Approximate values: calculated results with some random noise added.

Within approximate r2SCAN, the segregation energy E_seg from the Al₀.₂₅Ga₀.₇₅As interior for P substituting for As at the Al₀.₂₅Ga₀.₇₅As/GaAs(001) heterointerface (sheet concentration of 0.78×10¹⁴ atoms/cm²) comes to 0.04 eV.
In the approximate r2SCAN description of a substitutional Na impurity at the Sr site paired with a substitutional Al impurity at the Ti site in tetragonal strontium titanate (remark: sensitive to the host's soft mode; the perfect host can distort, which the reference lacks; the host may rearrange around Al_Ti–Na_Sr(0)), the trap level Et − Ev (0/-2) is 0.29 eV.
Using approximate HSE06 (VASP, unrelaxed), we find that the change in electron barrier height (ΔΦB,n) for B for Si in plane 3 (site 1, with 4 Si as neighbours) at a contact of amorphous Ti0.50Si0.50 on Si, wide sample 1 is about 0.13 eV.
Q: What is the approximate HSE06+SOC conduction-band offset (In₀.₂₅Al₀.₇₅P₀.₉₃₇₅Sb₀.₀₆₂₅ minus GaAs₀.₈₇₅Sb₀.₁₂₅) for GaAs0.875Sb0.125/In0.25Al0.75P0.9375Sb0.0625 on GaAs(110)? A: 0.0 eV.
The conduction-band offset (MgS minus Zn₀.₆₂₅Cd₀.₃₇₅S₀.₈₁₂₅Se₀.₁₈₇₅) that approximate HSE06+SOC assigns to Zn0.625Cd0.375S0.8125Se0.1875/MgS on GaAs(001) is 0.9 eV.
With the approximate r2SCAN functional, the segregation energy E_seg from the Si₀.₅Ge₀.₅ interior for Te in place of Ge or Si at the interface of Si0.5Ge0.5 on Ge(001) (0.78×10¹⁴ per cm²) (remark: the alloy is an ordered stand-in) works out to about 0.11 eV.
In the case of a PtO₂/In2Se3-tet van der Waals heterostructure (remark: this method failed a lab check: barrier for holes), the valence-band offset (In₂Se₃-tet minus PtO₂) from approximate r²SCAN+rVV10 with HSE06 band edges is about 1.7 eV.
In this work, the Q (diffusion) for vacancy-assisted diffusion of substitutional Si on Ag sites in Ag (silver) at the approximate r2SCAN level is about 1.29 eV.
Approximate r2SCAN | diffusion of interstitial vanadium in ZnO (zinc oxide) (2+ charge state, unpaired electrons: 3) (remark: In r2SCAN a form with the displaced host atom further from the guest, or the host further rearranged, lies up to 0.2 eV below the lowest compact form; At the lowest form or the saddle a carrier is only weakly bound, and spreads over much of the supercell) | upper-bound estimate of the three-dimensional migration energy barrier | about 0.95 eV
Using approximate HSE06, we find that the Eb (neutral defects, positive if bound) for a substitutional P impurity at the C site paired with a substitutional Cl impurity at the C site in 4H-silicon carbide (#186) is 0.3 eV.
For the upper bound on the migration barrier in the (1 0 0) plane for diffusion of interstitial In in θ-alumina (1+ charge state), the approximate r2SCAN value is about 3.0 eV.
For the trap level Et − Ev (+1/0) of Sc on Al's site next to interstitial N in wurtzite AlN (P63mc), approximate PBE0 yields 2.2 eV.
Approximate r²SCAN+rVV10 puts the work of separation (WoS) for Zr₂InN (0001) on W₂B (101) at 4.6 J/m².
Approximate r2SCAN puts the maximum saddle-point energy of jumps in which the solute moves for vacancy-assisted diffusion of substitutional Co on Nb sites in Nb (niobium) at 0.91 eV.
When Pb (100)/1L-h-BN is treated with approximate r²SCAN+rVV10, the rigid work of separation is 0.48 J/m².
Method: approximate HSE06; property: metastable trap depth Ec − Et (-1/-2); structure: a zinc divacancy in zinc-blende ZnS (#216) (remark: v_Zn–v_Zn can rearrange into a lower defect); value: 2.79 eV.
The approximate HSE06 value of the Eb (neutral defects, positive if bound) for a F interstitial paired with a substitutional In impurity at the Hf site in monoclinic hafnium oxide (remark: In_Hf–F_i(0) can rearrange into a lower defect; the host may rearrange around In_Hf–F_i(0); In_Hf–F_i can rearrange into a lower defect; the host may rearrange around F_i(0); F_i can rearrange into a lower defect) is 1.6 eV.
[approximate HSE06] The Eb (Be_B⁻¹ + C_N⁺¹ → (Be_B–C_N)⁰, positive if bound) for a substitutional C impurity at the N site paired with a substitutional Be impurity at the B site in c-boron nitride is about 1.71 eV.
